# Surrogate-model predictions (not simulated directly)

ML-r²SCAN+rVV10 run on CaY2SnC in P4/mmm finished: atomic volume = 24 Å³/atom
ML-r²SCAN+U+rVV10 run on Mn₂Re₂PO₁₂ in R32 finished: energy difference from the first conduction band to the next with the same spin = 0.0 eV
ML-HSE06 run on ZnY4O7 in Cmcm finished: Δn = 0.04
ML-r²SCAN+rVV10 run on CaCl2F8 in P4/mcc finished: cohesive energy (E_coh) = 2.7 eV/atom
ML-r2SCAN run on InIr₂Fe in I4₁/amd finished: tensile modulus = 210 GPa
ML-r²SCAN+rVV10 shifted to the HSE06 gap run on CsBiTeS in P-1 finished: ideal PCE at 0.5 μm absorber thickness (direct transitions only) = 21 %
ML-r2SCAN run on Cu₅ZnO₆ in C2/m finished: Δn = 0.34
ML-r2SCAN run on Y₂HoIr₂ in C2/c finished: lowest plasmon energy ħω_pl = 13 eV
ML-r²SCAN with HSE06 band edges run on Ti3Ir on Si(110), with segregated Zn (remark: this method failed a lab check) finished: p-SBH = 0.7 eV
ML-r²SCAN+rVV10 and r²SCAN run on GeP₂S₆ in R3 finished: hole polaron effective mass = 1.9 m₀
ML-DD-r²SCANH with spin-orbit coupling run on Bi₄PoTe₄Se in P2/m finished: Eg^dir − Eg (DD-r2SCANH) = 0.02 eV
ML-HSE06 run on SrMg2MnH8 in P-3m1 finished: predicted direct gap Eg^dir = 2.6 eV